crystal; space group; functional; result
SnAg2MgSeO5; P-1, No. 2; ML-r2SCAN + SOC; VB spin-splitting coefficient α 0.0000 eV Å
Pt2Rh2Mo; C2/m, No. 12; ML-DFT (r2SCAN); quasi-static Q_LSPR (−ε1/ε2) at 633 nm 0.28